ML-r²SCAN gives Cs₃Mg₂PN₄ (P-3m1, No. 164) an electronic permittivity by r2SCAN of 4.50.